A fitted model's guesses for possibly hypothetical materials (not first-principles results).

[an ML model of a dielectric-dependent hybrid+SOC] junction between NaTa0.25Sb0.75O3 and barium stannate on a (001) Sr0.5Pb0.5ZrO3 substrate (remark: this method failed a lab check): Ec(second layer) - Ec(first layer) = -0.2 eV
[an ML model of a dielectric-dependent hybrid+SOC] junction between β-Al0.5In0.25Ga1.25O3 and β-In0.5Ga1.5O3 on a (010) β-Al1.5Ga0.5O3 substrate (remark: this method failed a lab check): Ec(second layer) - Ec(first layer) = -0.8 eV
[an ML model of a dielectric-dependent hybrid+SOC] junction between bismuth indate and LaAl0.25Sc0.75O3 on a (001) Ba0.5Sr0.5ZrO3 substrate (remark: this method failed a lab check): Ec(second layer) - Ec(first layer) = 2.0 eV
[an ML model of a dielectric-dependent hybrid+SOC] junction between β-Al0.75Ga1.25O3 and β-Al1.5In0.25Ga0.25O3 on a (010) β-Al0.25In0.25Ga1.5O3 substrate (remark: this method failed a lab check): Ec(second layer) - Ec(first layer) = 0.2 eV
[an ML model of a dielectric-dependent hybrid+SOC] junction between potassium tantalate and BiSc0.5Lu0.5O3 on a (001) KSbO3 substrate (remark: this method failed a lab check): Ec(second layer) - Ec(first layer) = 0.9 eV
[an ML model of a dielectric-dependent hybrid+SOC] junction between β-In0.25Ga1.75O3 and β-InLuO3 on a (010) β-Ga2O3 substrate (remark: this method failed a lab check): Ec(second layer) - Ec(first layer) = 0.3 eV
[an ML model of a dielectric-dependent hybrid+SOC] junction between β-Al0.75In0.5Ga0.75O3 and β-Al0.75Ga1.25O3 on a (010) β-Al0.75Ga1.25O3 substrate (remark: this method failed a lab check): Ec(second layer) - Ec(first layer) = 0.9 eV
[an ML model of a dielectric-dependent hybrid+SOC] junction between potassium tantalate and silver niobate on a (001) KTaO3 substrate (remark: this method failed a lab check): Ec(second layer) - Ec(first layer) = -0.6 eV
[an ML model of a dielectric-dependent hybrid+SOC] junction between Ba0.5Ca0.5SnO3 and strontium germanate on a (001) LaGaO3 substrate (remark: this method failed a lab check): Ec(second layer) - Ec(first layer) = -1.5 eV
[an ML model of a dielectric-dependent hybrid+SOC] junction between β-Al0.5In0.5GaO3 and β-Al1.5Ga0.5O3 on a (001) β-Al0.25In0.5Ga1.25O3 substrate (remark: this method failed a lab check): Ec(second layer) - Ec(first layer) = 1.1 eV
[an ML model of a dielectric-dependent hybrid+SOC] junction between potassium niobate and bismuth indate on a (001) SrZr0.75Sn0.25O3 substrate (remark: this method failed a lab check): Ec(second layer) - Ec(first layer) = 1.2 eV
[an ML model of a dielectric-dependent hybrid+SOC] junction between lead metastannate and LaLu0.75Y0.25O3 on a (001) BiScO3 substrate (remark: this method failed a lab check): Ec(second layer) - Ec(first layer) = 3.4 eV
[an ML model of a dielectric-dependent hybrid+SOC] junction between β-Al1.5Ga0.5O3 and β-Al0.75Ga1.25O3 on a (001) β-Ga2O3 substrate (remark: this method failed a lab check): Ec(second layer) - Ec(first layer) = -0.6 eV
[an ML model of a dielectric-dependent hybrid+SOC] junction between SrSn0.25Ti0.75O3 and sodium antimonate on a (001) GdScO3 substrate (remark: this method failed a lab check): Ec(second layer) - Ec(first layer) = -1.4 eV
[an ML model of a dielectric-dependent hybrid+SOC] junction between lead metastannate and lead titanate on a (001) SrTiO3 substrate (remark: this method failed a lab check): Ec(second layer) - Ec(first layer) = -0.2 eV
[an ML model of a dielectric-dependent hybrid+SOC] junction between yttrium indium oxide and KTa0.5Nb0.5O3 on a (001) PrScO3 substrate (remark: this method failed a lab check): Ec(second layer) - Ec(first layer) = -1.6 eV
[an ML model of a dielectric-dependent hybrid+SOC] junction between BaSn0.75Ge0.25O3 and potassium niobate on a (001) LaScO3 substrate (remark: this method failed a lab check): Ec(second layer) - Ec(first layer) = 0.5 eV
[an ML model of a dielectric-dependent hybrid+SOC] junction between Sr0.5Pb0.5SnO3 and Sr0.5Ca0.5ZrO3 on a (001) AgNbO3 substrate (remark: this method failed a lab check): Ec(second layer) - Ec(first layer) = 1.6 eV
[an ML model of a dielectric-dependent hybrid+SOC] Sr0.5Pb0.5Zr0.75Sn0.25O3/CaSnO3 on Ba0.5Sr0.5HfO3(001) (remark: this method failed a lab check): Ec(second layer) - Ec(first layer) = -1.4 eV
[an ML model of a dielectric-dependent hybrid+SOC] junction between LaAl0.75Sc0.25O3 and Ca0.5Pb0.5Sn0.5Ti0.5O3 on a (001) AgSbO3 substrate (remark: this method failed a lab check): Ec(second layer) - Ec(first layer) = -1.5 eV
[an ML model of a dielectric-dependent hybrid+SOC] junction between β-Al0.25Ga1.75O3 and β-Ga2O3 on a (001) β-AlIn0.25Ga0.75O3 substrate (remark: this method failed a lab check): Ec(second layer) - Ec(first layer) = -0.2 eV
[an ML model of a dielectric-dependent hybrid+SOC] junction between β-Al0.75In0.25GaO3 and β-Al1.25In0.25Ga0.5O3 on a (001) β-Al0.75In0.5Ga0.75O3 substrate (remark: this method failed a lab check): Ec(second layer) - Ec(first layer) = 0.2 eV
[an ML model of a dielectric-dependent hybrid+SOC] junction between PbZr0.5Sn0.5O3 and La0.5Y0.5InO3 on a (001) PrScO3 substrate (remark: this method failed a lab check): Ec(second layer) - Ec(first layer) = 1.0 eV
[an ML model of a dielectric-dependent hybrid+SOC] junction between SrHf0.25Sn0.75O3 and potassium tantalate on a (001) Ca0.5Pb0.5HfO3 substrate (remark: this method failed a lab check): Ec(second layer) - Ec(first layer) = -1.2 eV
[an ML model of a dielectric-dependent hybrid+SOC] β-Al1.5In0.5O3/β-Al1.25In0.25Ga0.5O3 on β-Ga2O3(010) (remark: this method failed a lab check): Ec(second layer) - Ec(first layer) = -0.1 eV
[an ML model of a dielectric-dependent hybrid+SOC] junction between β-Al1.5In0.5O3 and β-Al1.5Ga0.5O3 on a (−201) β-Ga2O3 substrate (remark: this method failed a lab check): Ec(second layer) - Ec(first layer) = 0.2 eV
[an ML model of a dielectric-dependent hybrid+SOC] junction between KTa0.25Nb0.75O3 and Sr0.5Pb0.5HfO3 on a (001) PrScO3 substrate (remark: this method failed a lab check): Ec(second layer) - Ec(first layer) = 1.9 eV
[an ML model of a dielectric-dependent hybrid+SOC] BaSn0.25Ti0.75O3/SrHfO3 on SrZrO3(001) (remark: this method failed a lab check): Ec(second layer) - Ec(first layer) = 2.4 eV
[an ML model of a dielectric-dependent hybrid+SOC] junction between potassium niobate and SrZr0.75Sn0.25O3 on a (001) NdScO3 substrate (remark: this method failed a lab check): Ec(second layer) - Ec(first layer) = 2.9 eV
[an ML model of a dielectric-dependent hybrid+SOC] junction between Ba0.5Sr0.5TiO3 and KTa0.5Nb0.5O3 on a (001) KNbO3 substrate (remark: this method failed a lab check): Ec(second layer) - Ec(first layer) = -0.3 eV
[an ML model of a dielectric-dependent hybrid+SOC] junction between calcium zirconate and Ba0.5Sr0.5Hf0.25Sn0.75O3 on a (001) LaScO3 substrate (remark: this method failed a lab check): Ec(second layer) - Ec(first layer) = -1.3 eV
[an ML model of a dielectric-dependent hybrid+SOC] AgNbO3/LaGaO3 on LaAl0.5Ga0.5O3(001) (remark: this method failed a lab check): Ec(second layer) - Ec(first layer) = 2.7 eV